Values estimated by a neural network for materials that may not exist:

With an ML model of a dielectric-dependent hybrid+SOC, we obtain for PbHf0.5Ti0.5O3/KNbO3 on LaSc0.25In0.75O3(001) (remark: this method failed a lab check) an Ec(KNbO3) - Ec(PbHf0.5Ti0.5O3) of -1.12 eV.
Calculations on the (2-1-112) O8SnSrTe2 surface (R-3) (from the bulk band edges) with ML-r²SCAN+U yield an ionization potential (IP) of 6.54 eV.
With ML-r2SCAN, we obtain for Rh5IrIn6 (P2/m) a shear modulus μ of 68 GPa.
With ML-r²SCAN with HSE06 band edges, we obtain for a copper interstitial defect (Cu_i) in lanthanum chromium oxide La2CrO6 (I4_1/acd) (under the most favorable growth conditions for the defect) (remark: further charges may be stable) a formation energy for EF in the middle of the band gap of 0.92 eV.
Calculations on amorphous In59Nb32Sn9 oxide with ML-r²SCAN+rVV10 (remark: a learned potential made the glass) yield a Young's modulus E of 100 GPa.
With ML-r2SCAN, we obtain for the (01-13) face of dititanium carbide (Ti2C) (P-3m1) a vacuum work function of 3.70 eV.
With ML-r²SCAN+rVV10, we obtain for the (100) face of magnesium cadmium beryllium telluride Mg3CdBeTe5 (P2_1) (from the bulk band edges) an ionization potential (IP) of 5.94 eV.
With an ML model of a learned potential, we obtain for amorphous Si-Ta-La-O (cation ratio Si:Ta:La = 90:5:5) a mass density ρm of 2.61 g/cm^3.
With ML-HSE06+SOC, we obtain for the In0.3125Ga0.6875As0.1875Sb0.8125/In0.25Al0.75As0.1875Sb0.8125 heterojunction, pseudomorphic on InAs(001) (remark: this method failed a lab check) an Ev(In0.3125Ga0.6875As0.1875Sb0.8125) - Ev(In0.25Al0.75As0.1875Sb0.8125) of 0.35 eV.
Calculations on Co2Fe8Ga9ThY4 (C2/m) with ML-r2SCAN yield a bulk modulus of 104 GPa.
Calculations on Ge8MoPdW2 (P2/m) with ML-r2SCAN yield a heat of formation of -0.01 eV per atom.
With ML-r2SCAN, we obtain for Ni3Zr on an Al2O3 substrate (remark: a learned potential made the glass) an unrelaxed work of separation of 2.23 J/m2.
Calculations on aluminum at the magnesium position (Al_Mg) in Ag2BaMgO8V2 (P-3) with ML-DD-RSH-CAM (remark: further charges may be stable) yield an E(+1/0) - E_VBM of 3.65 eV.
With ML-HSE06, we obtain for SrMgSe2 (R-3m) an optical dielectric constant of 5.23.
With ML-r2SCAN, we obtain for the cesium copper scandium selenide CsCu2Sc3Se6 (C2/m) a heat of formation of -1.51 eV per atom.
Calculations on Br on S's site in BaTeS3 (Pnma) with ML-r²SCAN+rVV10 with HSE06 band edges (remark: further charges may be stable) yield an E(0/-1) - E_VBM of 1.70 eV.